ML estimates for known or invented materials (not first-principles results).

ML-DFT-r2SCAN run on Ge₄Pd₄Sr₃ (space group Immm), (110) surface plane finished: electron work function = 3.04 eV
ML-r2SCAN and r2SCAN+rVV10 run on Be₇Se₂₉Zn₂₁ (space group Pmn2₁) finished: ε∞ = 6.25
ML-r2SCAN with HSE06 band edges run on IrSn₂ on top of Si(001), with segregated La (remark: this method failed a lab check) finished: Ec − EF at the interface = 0.48 eV
ML-r2SCAN+rVV10 run on C14H14N2Na2O5 (space group Pc) finished: B0 = 18.2 GPa